Estimates from a network trained on simulations (not calculations):

## orthorhombic CdK$_2$GeSe$_2$S$_2$ in Fmm2, no. 42
ML-r2SCAN+rVV10 results
modulus of elasticity in tension: 35.3 GPa

## rhombohedral GaPdCuCa in R3m, no. 160
ML-DFT (r2SCAN) results
T$_{Debye}$: 273 K

## RbPt2S3 in R-3m, at 300 K
ML-r2SCAN+rVV10 results
phonon frequency below which 50% of the heat is carried: 48.1 cm-1

## paracelsian-type Ga$_2$SrSi$_2$O$_8$
ML-hybrid DFT (HSE06) results
estimated band gap in the presence of spin-orbit coupling: 5.95 eV